Crystal	Space group	Case	Theory	Remark	Result
Au5Ba2Sc	I41/amd	-	ML-r²SCAN	-	Im ε_inter at ħω = 3 eV 7.20
Cd2InTaO6	P1	-	ML-r²SCAN	-	universal anisotropy 0.140
AsRbTb2Te2	P-3m1	absolute temperature 300 K	ML-r²SCAN	-	heat-capacity-weighted mean anharmonic linewidth relative to frequency (%) 1.17
Heusler Pd2SbY	-	-	ML-r²SCAN	-	Im ε_inter at ħω = 0.5 eV 14.4
GeSb7Ti4	Pm	-	ML-r²SCAN	-	worst-axis ρ_0λ 131 ×10⁻¹⁶ Ω m²
LiSrBS3	Pnma	-	ML-r2SCAN+rVV10	-	net magnetization 0.000 Bohr magnetons per atom
NaCaSnICl4	P21/c	-	ML-HSE	-	predicted direct band gap 3.74 eV
AlHf3Ta3	Cmcm	-	ML-r²SCAN	-	reflectivity at 650 nm 57.9 %
InMoO4	C2/c	absolute temperature 300 K	ML-r2SCAN+U	-	C_V per unit volume 2.67 MJ/(m³ K)
Gd6MoO12	R-3	neutral Mo monovacancy, molybdenum chemical potential at its upper limit	ML-r²SCAN	-	formation energy before relaxation 18.3 eV
Ge2Se6Sn	C2/c	Se interstitial	ML-r2SCAN+rVV10, against HSE06's band edges	-	min(E_T − E_V, E_C − E_T) for the deepest defect level 0.59 eV
La3CuSiS7	P63	F on S's site, in the growth that favours it most	ML-r2SCAN with HSE06 band edges	further charges may be stable	formation energy at the VBM for charge state +1 -0.50 eV
InTe (100)/Rb2S (111) junction	-	-	ML-r2SCAN+rVV10	-	shortest interatomic distance across the interface 3.45 angstrom
Sr16La5In	Pbcn	-	ML-r²SCAN	-	density of states at the Fermi level 0.78 per eV per atom
CuRhSr	P-6m2	-	ML-r²SCAN	-	ε_2 at 633 nm 16.6
GeSiZr	P-62m	-	ML-r²SCAN	-	width of the largest phonon bandgap 13 cm⁻¹